CrO3 (space group No. 7) by ML-r²SCAN + spin-orbit coupling => conduction spin splitting coefficient α 0.0670 eV Å